Estimates, from a fitted model

Table. ML-estimated bulk modulus [GPa].
Sr2InPN4 = 120
beryllium gallium hydride (BeGa₃H₁₁) = 9
C₂O₂Zn = 61
COTa₂ = 290
Ca2As2O7 = 90
BaCl₂O₆ = 27
titanium carbide (Ti₂C) = 160
K2SeS4 = 16
TiN0.7O0.3 = 270
Pb0.9Ge0.1S = 43
neodymium tantalum sulfide (NdTaS₄) = 77
Bi4Cu3MoO12 [Pm] = 60
Mo₂Ga₁.₇Si₀.₃C = 170
B₆O₄Pr₃ = 150
silver calcium nitride (AgCaN₂) = 80
FNa₂NiO₄V = 71